{"formula": "SrAu5Al2", "sg": "Immm", "xc": "ML-DFT (r2SCAN)", "average speed of sound [km s⁻¹]": 1.6}